Machine-learning estimates, not calculations

BaWO4 (101) [I41/a] covered by IrGe (011) [Pnma] / ML-r²SCAN+rVV10 (remark: this method failed a lab check: work of separation) / work of interfacial separation 0.63 J m⁻²
Im-3m Ta(111) on Fm-3m Cu(111) / ML-r²SCAN+rVV10 / work of interfacial separation 3.58 J m⁻²
Pr (0001) [P63/mmc] covered by Ni2Si (001) [Pnma] / ML-r²SCAN+rVV10 / work of interfacial separation 3.37 J m⁻²
HoTl (111) [Pm-3m] covered by ZrB2 (0001) [P6/mmm] / ML-r²SCAN+rVV10 / work of interfacial separation 3.92 J m⁻²
Fm-3m LiCl(100) on Fd-3m CoCr2O4(100) / ML-r²SCAN+rVV10 / work of interfacial separation 1.1 J m⁻²
Ce (111) bonded to BaO-terminated cubic perovskite-type BaSnO3 (001) / ML-r²SCAN+rVV10 (remark: this method failed a lab check: a work of adhesion's change between two substrates) / work of separation (WoS) 1.48 J m⁻²
Cs2O (0001) [R-3m] covered by W (100) [Pm-3n] / ML-r²SCAN+rVV10 (remark: this method failed a lab check: work of separation) / work of interfacial separation 0.61 J m⁻²
Ca2Ge (011) [Pnma] covered by LiTa3O8 (110) [C2/c] / ML-r²SCAN+rVV10 / work of interfacial separation 1.21 J m⁻²
Pm-3m HoMg(100) on Fm-3m PrN(100) / ML-r²SCAN+rVV10 (remark: this method failed a lab check: work of separation) / work of interfacial separation 2.51 J m⁻²
RbHoS2 (0001) [R-3m] covered by TaN (10-10) [P-62m] / ML-r²SCAN+rVV10 (remark: this method failed a lab check: work of separation) / work of interfacial separation 0.43 J m⁻²
TiRu (110) [Pm-3m] covered by VP (10-10) [P63/mmc] / ML-r²SCAN+rVV10 / work of interfacial separation 3.81 J m⁻²
Pm-3m NdHg(111) on P63/mmc Zr2N2S(0001) / ML-r²SCAN+rVV10 (remark: this method failed a lab check: work of separation) / work of interfacial separation 1.5 J m⁻²